Cu(100)/1L ZrS3
functional: ML-r2SCAN+rVV10 with HSE06 band edges
remark: this method failed a lab check
n-SBH: 0.25 eV